Estimates from a network trained on simulations for possibly hypothetical materials (not first-principles results):

trigonal CoIrO6U [#163] | ML-r2SCAN (remark: without LO-TO splitting) | highest zone-center phonon 706 cm-1
orthorhombic Br7FeSbSi2 [#74] | ML-r²SCAN+U (remark: without LO-TO splitting) | highest zone-center phonon 418 cm-1
trigonal Mg4Nb2O9 [#165] | ML-r2SCAN (remark: without LO-TO splitting) | highest zone-center phonon 799 cm-1
cubic Fe2Mn2O7 [#227] | ML-r2SCAN (remark: without LO-TO splitting) | highest zone-center phonon 739 cm-1
CuSb5Te2 [R-3m] | ML-r²SCAN+rVV10 (remark: without LO-TO splitting) | highest zone-center phonon 178 cm-1
monoclinic MoNb6O20Ti [#6] | ML-r2SCAN (remark: without LO-TO splitting) | highest zone-center phonon 1011 cm-1
ZrCo5P2 [P1] | ML-r2SCAN (remark: without LO-TO splitting) | highest zone-center phonon 463 cm-1
cubic GaGd3O [#221] | ML-r2SCAN (remark: without LO-TO splitting) | highest zone-center phonon 358 cm-1
cubic Cl17CoK9W2 [#225] | ML-r²SCAN+U (remark: without LO-TO splitting) | highest zone-center phonon 300 cm-1
orthorhombic CuNa2P [#62] | ML-HSEsol (remark: without LO-TO splitting) | highest zone-center phonon 405 cm-1
orthorhombic Ga3I3O7Si2 [#25] | ML-r2SCAN (remark: without LO-TO splitting) | highest zone-center phonon 1079 cm-1
ScIn5S9 [P63cm] | ML-r²SCAN+rVV10 (remark: without LO-TO splitting) | highest zone-center phonon 368 cm-1
monoclinic Ba2N5ReZr [#12] | ML-r2SCAN (remark: without LO-TO splitting) | highest zone-center phonon 987 cm-1
trigonal CeO48Sn16TcZr6 [#143] | ML-r2SCAN (remark: without LO-TO splitting) | highest zone-center phonon 752 cm-1
monoclinic F4HKOTe [#4] | ML-r2SCAN (remark: without LO-TO splitting) | highest zone-center phonon 3494 cm-1
monoclinic Al2F9TmZn3 [#8] | ML-PBEsol+U (remark: without LO-TO splitting) | highest zone-center phonon 630 cm-1
orthorhombic GeO8Ra2Sn2 [#19] | ML-r²SCANh (remark: without LO-TO splitting) | highest zone-center phonon 821 cm-1
monoclinic MgO4 [#10] | ML-r²SCAN+rVV10 (remark: without LO-TO splitting) | highest zone-center phonon 1581 cm-1
rhombohedral H6O12P3Sc [#161] | ML-r2SCAN (remark: without LO-TO splitting) | highest zone-center phonon 3582 cm-1
Sr3PBr3 [I4132] | ML-r²SCAN+rVV10 (remark: without LO-TO splitting) | highest zone-center phonon 255 cm-1
monoclinic EuKO3Pd [#12] | ML-r2SCAN (remark: without LO-TO splitting) | highest zone-center phonon 645 cm-1
orthorhombic As2Mo2O11 [#62] | ML-r2SCAN (remark: without LO-TO splitting) | highest zone-center phonon 1084 cm-1
monoclinic B2MnO10RuY2 [#7] | ML-r2SCAN (remark: without LO-TO splitting) | highest zone-center phonon 1094 cm-1
triclinic GaInSe3TeZn [#1] | ML-r2SCAN (remark: without LO-TO splitting) | highest zone-center phonon 238 cm-1
rhombohedral CsO12P3Sn2 [#148] | ML-r2SCAN (remark: without LO-TO splitting) | highest zone-center phonon 1216 cm-1
NaAc(CN2)2 [I422] | ML-r2SCAN (remark: without LO-TO splitting) | highest zone-center phonon 2044 cm-1
RbMgAuTe2 [Cmme] | ML-r²SCAN+rVV10 (remark: without LO-TO splitting) | highest zone-center phonon 297 cm-1
monoclinic MoO28Si7Y8 [#8] | ML-r2SCAN (remark: without LO-TO splitting) | highest zone-center phonon 1042 cm-1
triclinic AlF7Na2Ni [#2] | ML-r²SCAN+U (remark: without LO-TO splitting) | highest zone-center phonon 647 cm-1
orthorhombic PaRb3Se4 [#65] | ML-HSEsol (remark: without LO-TO splitting) | highest zone-center phonon 210 cm-1
cubic GeP11Pt4Sc2Zr [#215] | ML-r2SCAN (remark: without LO-TO splitting) | highest zone-center phonon 442 cm-1
Ba3YNb3O12 [R3] | ML-r2SCAN (remark: without LO-TO splitting) | highest zone-center phonon 834 cm-1